Machine-learning estimates, not calculations

Task: estimate the ML-r²SCAN+rVV10 result for the monoclinic BiVO4 (110)/cubic Rb2O (110) interface.
Answer: work of separation 1.3 J m⁻²

Q: What does ML-r²SCAN+rVV10 give for the hexagonal NbGe2 (0001)/hexagonal MoSe2 (0001) interface (remark: this method failed a lab check: work of separation)?
A: The work of separation is 0.7 J m⁻².

Task: estimate the ML-r²SCAN+rVV10 result for the TaN (10-11) (P-6m2)/tetragonal Ti2N (210) interface.
Answer: work of separation 4 J m⁻²

Task: estimate the ML-r²SCAN+rVV10 result for the orthorhombic LaRh (111)/rhombohedral PtCoO2 (0001) interface.
Answer: work of separation 4.7 J m⁻²

Task: estimate the ML-r²SCAN+rVV10 result for the orthorhombic Co2Si (001)/cubic Al (111) interface.
Answer: work of separation 3.7 J m⁻²

Q: What does ML-r²SCAN+rVV10 give for the tetragonal Na4OI2 (001)/orthorhombic CsCuO (100) interface?
A: The work of separation is 0.3 J m⁻².

Task: estimate the ML-r²SCAN+rVV10 result for the tetragonal TiAl3 (101)/orthorhombic Mg2PN3 (100) interface (remark: this method failed a lab check: work of separation).
Answer: work of separation 1.7 J m⁻²

Q: What does ML-r²SCAN+rVV10 give for the cubic YNi2 (100)/orthorhombic HfSi2 (010) interface?
A: The work of separation is 4.3 J m⁻².

Q: What does ML-r²SCAN+rVV10 give for the monoclinic TaSe3 (001)/tetragonal Pt2Si (101) interface?
A: The work of separation is 1.1 J m⁻².

Q: What does ML-r²SCAN+rVV10 give for the rhombohedral Th3N4 (0001)/orthorhombic BaAu2P4 (011) interface?
A: The work of separation is 1.3 J m⁻².

Task: estimate the ML-r²SCAN+rVV10 result for the tetragonal W5Si3 (110)/hexagonal ZrTe (10-11) interface.
Answer: work of separation 2.9 J m⁻²

Q: What does ML-r²SCAN+rVV10 give for the cubic LaNi2 (100)/rhombohedral Fe2O3 (01-12) interface (remark: this method failed a lab check: work of separation)?
A: The work of separation is 2.8 J m⁻².